# Output of a DFT surrogate for real and hypothetical materials

With ML-r2SCAN, we obtain for LaFe2P3 in No. 71 a reflectance at 450 nm of 44 %.
With ML-r2SCAN, we obtain for Li4Be3(AsO4)3Cl in P-43n (at 300 K) a lattice thermal conductivity at a crystallite size of 100 nm of 6 W/(m·K).
With ML-r2SCAN, we obtain for Sc10As7PdPt7 in No. 166 an ε″ (interband, 1 eV) of 18.
Calculations on the point defect N_O in KBiW2O8 in No. 15 with ML-r²SCAN, against HSE06's band edges yield a deepest defect level measured from the nearest band edge of 1.1 eV.
With ML-r2SCAN, we obtain for Tm3InGa3FeHg in No. 107 (remark: 4f moments left out) a Weiss constant θ of 23 K.
Calculations on NaRbAl2Cl8 in No. 148 with ML-r²SCAN shifted to the HSE06 gap + spin-orbit coupling yield an Abbe value of 51.
Calculations on K2RuOF5 in No. 14 with ML-r²SCAN+rVV10 shifted to the HSE06 gap yield a refractive index at 589 nm of 1.7.
With ML-r²SCAN+rVV10 with HSE06 band edges, we obtain for zirconium diselenide (0001) [P-3m1] deposited on cadmium bromide (0001) [P63mc] [4H polytype] an electron barrier from the substrate into the film of -1.1 eV.